Estimates, from a fitted model

# ML-estimated atomic volume Ω [Å³]; ML-estimated room-temperature thermal conductivity [W/(m K)]; ML-estimated Debye characteristic temperature [K]; ML-estimated point of fusion [K]; ML-estimated bulk modulus [GPa]
Ga3Ru2: 14.0 22.9 397 1529 180
ScP2H4NO7: 10.6 1.74 454 827 39.2
K3Nd0.94In0.06P2S8: 27 0.84 218 1087 20.6
SmCu2Si2 [I4/mmm]: 16.1 48.5 421 1739 111
MnSb2Ag4O6: 15.2 0.74 207 965 57
Sc2H6S3O12: 11.2 2.60 402 800 35.3
La2.4Pr9.6Hf6I17: 35 0.57 143 1344 29.5
Te4Bi2I7: 40 0.444 116 633 15.0
Sr3Li6LaNb3O15: 12.1 1.35 460 1645 94
Sr7B12Ir12: 15.7 7.5 316 2027 158
Ca2YbOsO6: 12.5 3.14 428 2040 146
LaAl4AgSe8: 25 0.74 227 1377 39.6
CdCs2O8Te2: 16.9 1.39 268 1246 60
YbCd3: 24 36.1 192 979 53
KSrBi5O9: 18.0 0.99 215 1146 38.4
Tb7BP2O17: 12.8 1.82 435 2127 146
Sr4GeP4H12O22: 10.6 1.15 427 1032 56
LaSClO4: 15.5 2.62 352 1172 61
S4GaPCu2: 18.8 1.99 331 1102 76
MgY2Si2: 22 15.7 448 1923 79
S2NiLi4O9: 10.4 2.85 527 1145 60
SiDyCNH3Cl3: 17.9 1.46 221 663 17.5
Sr3TiZn2Ge2P6O20: 13.5 1.91 442 1300 77
TiZnCu2: 13.4 24.2 342 1288 126